Estimates for ideal, clean interfaces

LaCuO<sub>3</sub> (11-20) [R-3c]/TaB (010) [Cmcm] by ML-predicted r2SCAN+rVV10 -> work of separation 5.89 J/m2
LiPd (0001) [P-6m2]/ScNbO<sub>4</sub> (110) [P2/c] by ML-predicted r2SCAN+rVV10 (remark: this method failed a lab check: work of separation) -> work of separation 1.33 J/m2
ScRh<sub>3</sub> (100) [Pm-3m]/CuAlTe<sub>2</sub> (001) [I-42d] by ML-predicted r2SCAN+rVV10 (remark: this method failed a lab check: work of separation) -> work of separation 2.7 J/m2
TiC (100) [Fm-3m]/NaCl (100) [Fm-3m] by ML-predicted r2SCAN+rVV10 (remark: this method failed a lab check: work of separation) -> work of separation 0.3 J/m2
LaBO<sub>3</sub> (100) [Pnma]/BiI<sub>3</sub> (01-12) [R-3] by ML-predicted r2SCAN+rVV10 -> work of separation 0.5 J/m2
LiZnN (100) [F-43m]/LiOH (001) [P4/nmm] by ML-predicted r2SCAN+rVV10 -> work of separation 0.58 J/m2
Pb (111) [Fm-3m]/MgO (100) [Fm-3m] by ML-predicted r2SCAN+rVV10 (remark: this method failed a lab check: work of separation) -> work of separation 0.44 J/m2
PdGe (101) [Pnma]/Cr<sub>3</sub>C<sub>2</sub> (001) [Pnma] by ML-predicted r2SCAN+rVV10 -> work of separation 3.25 J/m2